- Mg3BeTe4 (space group I-42m), Mg vacancy: ML-r2SCAN+rVV10 with HSE06 band edges (remark: further charges may be stable) (0/-) charge transition level below the CBM 2.34 eV
- ordered Hg0.5Cd0.5S (space group Pmn21, orthorhombic), Fe-for-Cd substitution, growth conditions most conducive to defect formation: ML-r2SCAN+rVV10 with HSE06 band edges (remark: further charges may be stable) defect formation energy at the valence band maximum (q = 0) 0.37 eV
- TeO2 (space group P41212), N on Te's site: ML-DD-RSH-CAM (remark: further charges may be stable) (0/-) charge transition level below the CBM 3.19 eV
- SrZnOS (space group Cmc21): ML-r2SCAN meta-GGA maximum longitudinal piezoelectric voltage coefficient g33* 74 mV m/N